Values estimated by a neural network:

- single-layer HfSe₂ in contact with Pt(111): ML-r2SCAN+rVV10 unrelaxed W_sep 1.07 J m-2
- single-layer PdS₂ in contact with VN(100): ML-r2SCAN+rVV10 unrelaxed W_sep 0.81 J m-2
- monolayer BiOI on CoSi2(111): ML-r2SCAN+rVV10 unrelaxed W_sep 0.28 J m-2
- single-layer MoSe₂ in contact with NbSe₂: ML-r2SCAN+rVV10 unrelaxed W_sep 0.32 J m-2
- single-layer SnO in contact with Mg(0001): ML-r2SCAN+rVV10 unrelaxed W_sep 0.30 J m-2
- single-layer ZrSe₂ in contact with In(001): ML-r2SCAN+rVV10 unrelaxed W_sep 0.50 J m-2
- single-layer MoTe₂ in contact with AuIn₂(111): ML-r2SCAN+rVV10 unrelaxed W_sep 0.46 J m-2
- single-layer InSe in contact with Sc(101̄0): ML-r2SCAN+rVV10 unrelaxed W_sep 5.88 J m-2